Crystal  Symmetry  System  Theory  Remark  Result
AlP0.6875Sb0.3125/In0.1875Al0.3125Ga0.5As on GaAs(001)  -  -  ML-HSE06 with spin–orbit coupling  this method failed a lab check  conduction-band offset (In0.1875Al0.3125Ga0.5As minus AlP0.6875Sb0.3125) 0.20 eV
FeNi2Al4  R-3m, no. 166  -  ML-r2SCAN meta-GGA  -  free-carrier plasma frequency 3.49 eV
Ba3UNi4Sn8Ge4  I4mm, no. 107  -  ML-r2SCAN meta-GGA  -  bulk modulus 67 GPa
Li2PdPt3  P6/mmm, no. 191  (20-21) surface  ML-r2SCAN meta-GGA  -  γ_surf 1.43 J m-2
Ag2CdSiTe3S  Cm  (010) surface  ML-RPBE  -  energy of carbon adsorption with the revised Perdew–Burke–Ernzerhof (RPBE) functional 4.47 eV
amorphous H46Al41Mg13 oxynitride with 20% N  -  -  ML-r2SCAN+rVV10  a learned potential made the glass  mass per unit volume 2.95 g/cc
InTiTaO6  P-31c  Mg on In's site  ML-r2SCAN with HSE06 band edges  further charges may be stable  acceptor ionization energy (0/-1) 0.79 eV
aluminum yttrium oxide glass (Y/(Al+Y) = 0.13)  -  -  ML-r2SCAN+rVV10  a learned potential made the glass  formation energy -3.32 eV atom⁻¹
Hf(0001) on LaInO3(100)  -  -  ML-r2SCAN+rVV10  this method failed a lab check  work of separation W_sep 3.64 J m-2
Au(001) on a MnP-structured NiSi(011) substrate  -  -  ML-r2SCAN+rVV10  this method failed a lab check  work of separation W_sep 2.66 J m-2
BeSiP2  I-42d  interstitial H  an ML model of the study of a defect (r2SCAN, against HSE06's band edges)  further charges may be stable  defect formation energy at mid-gap under the most favorable growth conditions 1.88 eV
Zr4CS  C2/m, no. 12  -  ML-r2SCAN meta-GGA  -  E_form -0.99 eV atom⁻¹